Approximate values from a learned model for real and hypothetical materials (not calculations).

[ML-r²SCAN] Ge5C4N2(1 0 1) (C2/m): work function Φ = 4.8 eV
[ML-r²SCAN] Fe6Te10Pt2N(2 1 0) (P1): work function Φ = 5.0 eV